Surrogate-model predictions

{"formula": "film of Au(001) on MoN(0001)", "xc": "ML-estimated r2SCAN+rVV10", "remark": "this method has passed no lab check, and failed one on pairs that react", "interfacial cleavage energy [J/m²]": 1.92}
{"formula": "NbAu₂(112̄0) [P6/mmm]/PbI₂(0001) [P6₃mc] [4H polytype] interface", "xc": "ML-estimated r2SCAN+rVV10", "remark": "this method failed a lab check: work of separation", "work of separation (WoS) [J/m²]": 0.63}
{"formula": "Pm-3m PdCu3(110) on I41/a BaWO4(101)", "xc": "ML-estimated r2SCAN+rVV10", "remark": "this method failed a lab check: work of separation", "work of separation (WoS) [J/m²]": 0.79}
{"formula": "AuZn(110) [Pm3̄m]/Rb₂P₃(001) [Fmmm] interface", "xc": "ML-estimated r2SCAN+rVV10", "remark": "this method failed a lab check: work of separation", "work of separation (WoS) [J/m²]": 0.54}
{"formula": "HfH₂(112) [I4/mmm]/Ca₃SnO(110) [Pm3̄m] interface", "xc": "ML-estimated r2SCAN+rVV10", "remark": "this method failed a lab check: work of separation", "work of separation (WoS) [J/m²]": 1.54}
{"formula": "ZrRh₃(110) [Pm3̄m]/Ta₃B₂(110) [P4/mbm] interface", "xc": "ML-estimated r2SCAN+rVV10", "work of separation (WoS) [J/m²]": 5.31}
{"formula": "Im-3m W(100) on P63/mmc Ti3SiC2(10-12)", "xc": "ML-estimated r2SCAN+rVV10", "work of separation (WoS) [J/m²]": 5.04}
{"formula": "P-43m Cu3VSe4(100) on R-3m NaInS2(10-14)", "xc": "ML-estimated r2SCAN+rVV10", "work of separation (WoS) [J/m²]": 0.79}
{"formula": "InAs(111)A [F4̄3m]/Sb₂Te₂Se(0001) [R3̄m] interface", "xc": "ML-estimated r2SCAN+rVV10", "work of separation (WoS) [J/m²]": 0.31}
{"formula": "P63/mmc AuSn(10-11) on Immm Na2PtO2(010)", "xc": "ML-estimated r2SCAN+rVV10", "remark": "this method failed a lab check: work of separation", "work of separation (WoS) [J/m²]": 1.04}
{"formula": "Ba₂MgWO₆(110) [Fm3̄m]/BaZnF₄(010) [Cmc2₁] interface", "xc": "ML-estimated r2SCAN+rVV10", "work of separation (WoS) [J/m²]": 0.89}
{"formula": "Fe₂B(001) [I4/mcm]/BeS(100) [F4̄3m] interface", "xc": "ML-estimated r2SCAN+rVV10", "remark": "this method failed a lab check: work of separation", "work of separation (WoS) [J/m²]": 2.01}
{"formula": "P63/mmc WB2(0001) on Pm-3m NbIr3(110)", "xc": "ML-estimated r2SCAN+rVV10", "work of separation (WoS) [J/m²]": 5.89}
{"formula": "Cu₃TaSe₄(100) [P4̄3m]/CaHCl(001) [P4/nmm] interface", "xc": "ML-estimated r2SCAN+rVV10", "work of separation (WoS) [J/m²]": 0.5}
{"formula": "Mo₃Ge(100) [Pm3̄n]/CdAs₂O₆(101̄0) [P3̄1m] interface", "xc": "ML-estimated r2SCAN+rVV10", "remark": "this method failed a lab check: work of separation", "work of separation (WoS) [J/m²]": 3.69}
{"formula": "NbP(001) [I4₁md]/Ba₂ZnAs₂(010) [Ibam] interface", "xc": "ML-estimated r2SCAN+rVV10", "remark": "this method failed a lab check: work of separation", "work of separation (WoS) [J/m²]": 1.64}
{"formula": "CuAl(001) [C2/m]/PtTe(0001) [R3̄m] interface", "xc": "ML-estimated r2SCAN+rVV10", "work of separation (WoS) [J/m²]": 1.31}
{"formula": "Ni(001) on TaN-ended Ta2N(10−11) (ε-Fe2N structure)", "xc": "ML-estimated r2SCAN+rVV10", "remark": "this method has passed no lab check, and failed one on pairs that react", "interfacial cleavage energy [J/m²]": 3.57}
{"formula": "Be(0001) [P6₃/mmc]/MnAs(101̄0) [P6₃/mmc] interface", "xc": "ML-estimated r2SCAN+rVV10", "work of separation (WoS) [J/m²]": 1.74}
{"formula": "Ag(100) [Fm3̄m]/Tb₂O₂Te(103) [I4/mmm] interface", "xc": "ML-estimated r2SCAN+rVV10", "remark": "this method failed a lab check: work of separation", "work of separation (WoS) [J/m²]": 1.01}
{"formula": "SrZrN₂(101̄4) [R3̄m]/Ba₂ZrS₄(001) [I4/mmm] interface", "xc": "ML-estimated r2SCAN+rVV10", "work of separation (WoS) [J/m²]": 0.63}
{"formula": "CaIn₂P₂(0001) [P6₃/mmc]/NaInSe₂(101̄1) [R3̄m] interface", "xc": "ML-estimated r2SCAN+rVV10", "work of separation (WoS) [J/m²]": 1.15}
{"formula": "YB₄(100) [P4/mbm]/MoO₃(100) [Pnma] interface", "xc": "ML-estimated r2SCAN+rVV10", "remark": "this method failed a lab check: work of separation", "work of separation (WoS) [J/m²]": 3.67}
{"formula": "Fm-3m YB12(100) on Fd-3m LaNi2(110)", "xc": "ML-estimated r2SCAN+rVV10", "work of separation (WoS) [J/m²]": 3.28}